ML estimates for materials that may not exist

We ran ML-DFT (r2SCAN) on CdHg2Ti (P4/mmm) and found that its rigidity modulus is 29.0 GPa. We ran ML-DFT (r2SCAN) on AgCa on amorphous HfO2 with 7 O/nm² between them (remark: a learned potential made the glass; this method failed a lab check) and found that its effective gate work function φm,eff is 3.69 eV. We ran ML-r²SCAN+U on CrMn2N2O8 (P42/mbc) and found that its hole effective mass is 4.1 m_e. We ran ML-DD-r²SCANH on Li2SO4 (P21/c) and found that its predicted energy band gap is 11.10 eV. When MoS35W18 (P3m1) is calculated with ML-r²SCAN+rVV10, the hole effective mass is 1.02 m_e. We ran ML-r²SCAN+rVV10 with HSE06 band edges on Cu3Au(111)/Sr-terminated orthorhombic perovskite-structured SrHfO3(101) and found that its φBn is 2.76 eV. We ran ML-r²SCAN+rVV10 on C21H17AsO (P21) and found that its predicted energy band gap is 2.96 eV. When a-W0.62Mo0.33At0.05 (ρ = 2.362 g/cm³) is calculated with ML-r²SCAN+rVV10 (remark: a learned potential made the glass), the tensile modulus is 216 GPa. When AlAs2H6NO8 (P-1) is calculated with ML-r²SCAN+U, the predicted energy band gap is 4.71 eV. When N5ScTi4 (C2/m) is calculated with ML-DFT (r2SCAN), the bulk elastic modulus is 276 GPa. We ran ML-DFT (r2SCAN) on La5Si3/AlGaSb2(001) and found that its interfacial energy σ is -1.02 J/m². When monolayer PdS2 on AuAl2(111) is calculated with ML-r²SCAN+rVV10 with HSE06 band edges (remark: this method failed a lab check), the φBn is 0.65 eV. We ran ML-DFT (r2SCAN) on IrTe2 (R3) and found that its intrinsic resistivity at 300 K is 52 μΩ·cm. We ran ML-hybrid DFT (HSE06) on the point defect W_Ta in gallium orthotantalate (P2/c) (remark: further charges may be stable) and found that its trap level Et − Ev (0/+) is 3.79 eV. When amorphous Si70Ta30 oxynitride with 36% N is calculated with an ML model of a learned potential, the ρ_mass is 4.30 g/cc. We ran ML-DFT (r2SCAN) on Ge2Rh2V5 (Amm2) and found that its bulk elastic modulus is 183 GPa.